Learned estimates of DFT results.

compound	space group	system	method	remark	result
hexagonal VMo3S8	P-6m2, hexagonal	-	ML-DFT-r2SCAN	-	estimated band gap E_g 0.00 eV
MnAs2O6	P-31m	-	ML-DFT-HSE06	-	estimated band gap E_g 3.88 eV
CaNiZn11	C2/m	-	ML-DFT-r2SCAN	-	free-carrier plasma frequency 5.44 eV
CaFeAlGe2	P3m1	-	ML-DFT-r2SCAN	-	bulk modulus B 65 GPa
rhombohedral Sr6CaHf(BO3)6	R-3, rhombohedral	point defect H_{O}	ML-r2SCAN with HSE06 band edges	further charges may be stable	trap level E_t − E_v (0/−1) 4.61 eV
monoclinic Na2MnZr2S6	C2/m, monoclinic	-	ML-r2SCAN+rVV10	-	isotropic average of the lattice thermal conductivity tensor at 300 K without isotopic disorder (phonon Boltzmann equation, r2SCAN meta-GGA) 1.99 W/m·K
monolayer α-In2Se3 (octahedral In down)/PdTe2	-	-	ML-r2SCAN+rVV10	-	unrelaxed W_sep 0.33 J/m^2
monoclinic Sr2FeAl3O8	P2_1, monoclinic	-	ML-DFT-r2SCAN	-	ΔE_f -3.04 eV atom⁻¹
cubic Zn3Si5C2N6	I-43m, cubic	-	ML-DFT-r2SCAN	-	r2SCAN electronic dielectric constant 5.07
trigonal MgCl2 (0001) on a hexagonal ZnO (11-20) substrate, coincidence cell 2	-	-	ML-r2SCAN+rVV10 with HSE06 band edges	-	valence band offset E_v(MgCl2) − E_v(ZnO) -2.20 eV
Ni2In3 on diamond(001)	-	-	ML-r2SCAN with HSE06 band edges	this method failed a lab check	E_c − E_F at the interface 4.44 eV
tetragonal FePd (101) on a trigonal Rb2PtC2 (10-10) substrate	-	-	ML-r2SCAN+rVV10 with HSE06 band edges	this method failed a lab check	E_c − E_F at the interface 1.15 eV
orthorhombic Ba2GeS4	Pnma, orthorhombic	(0 0 1)-oriented surface, from the bulk band edges	ML-DFT-r2SCAN	-	IP 4.72 eV
Zn2SeI2	I-4m2	-	ML-r2SCAN+D4	-	bulk modulus B 25.5 GPa
orthorhombic Ni6CrO8	Cmmm, orthorhombic	(1 0 0)-oriented surface	ML-r2SCAN+rVV10	-	IP 5.04 eV
triclinic GeMnPO4	P-1, triclinic	-	ML-r2SCAN+U	-	bulk modulus B 74 GPa
mullite-type Bi2Al4O9 (001) on a hexagonal ZnO (10-10) substrate	-	-	ML-r2SCAN+rVV10 with HSE06 band edges	-	valence band offset E_v(Bi2Al4O9) − E_v(ZnO) 0.02 eV
Ti2Pd3 in contact with N-terminated diamond (111)	-	-	ML-DFT-r2SCAN	-	γ_int 4.15 J/m^2
orthorhombic Ca3SnCl2	Immm, orthorhombic	-	ML-DFT-r2SCAN	-	estimated band gap E_g 0.03 eV
orthorhombic ZrSi	Pnma, orthorhombic	Va_{Si} migration, path: the easiest	ML-r2SCAN on a learned potential's paths	-	diffusion barrier 0.93 eV
triclinic Sc2Al3NiOsO10	P-1, triclinic	neutral point defect Va_{O}, O-rich	ML-DFT-r2SCAN	-	defect formation enthalpy ΔH_f 5.02 eV
amorphous Ge43Ga11Te23Se23	-	-	ML-r2SCAN+rVV10	a learned potential made the glass	formation energy -0.10 eV atom⁻¹
orthorhombic Si2TeH2S4	Cmmm, orthorhombic	Te–S exchange defect, charge: 0	ML-DFT-r2SCAN	-	formation energy of a close antisite pair 0.54 eV
rhombohedral Rb3La2AcS6	R-3m, rhombohedral	-	ML-r2SCAN+rVV10	-	effective mass of electrons 0.73 m₀